Values estimated by a neural network for materials that may not exist (not calculations)

When a-SiO₂/(Sn,Nb)O_x/a-HfO₂ (Sn:Nb = 75:25 in the interlayer) is calculated with ML-r2SCAN meta-GGA (remark: a learned potential made the glass; this method failed a lab check; the HfO2 is largely crystalline), the shift in threshold voltage is -0.092 V. When the ytterbium/N-terminated diamond(100) metal-semiconductor junction is calculated with ML-r2SCAN meta-GGA, the energy per unit interface area is 0.83 J/m². We ran ML-r2SCAN with HSE06 band edges on the RhGa/O-terminated diamond(100) metal-semiconductor junction (remark: this method failed a lab check) and found that its n-type Schottky barrier is 3.38 eV. We ran ML-r2SCAN meta-GGA on non-crystalline Si₀.₆₅B₀.₃₅ (remark: a learned potential made the glass) and found that its mass density (ρ) is 4.04 g/cc.